Neural-network predictions for possibly hypothetical materials

With ML-r²SCAN, we obtain for Pt₈CuSi₂ (space group No. 12) an optical absorption per unit volume of a small spherical particle in water between 400 and 700 nm of 17 μm²/μm³. With ML-r2SCAN+rVV10, we obtain for InTi₄Se₈ (space group No. 166) an optical absorption per unit volume of a small spherical particle in water between 400 and 700 nm of 17 μm²/μm³.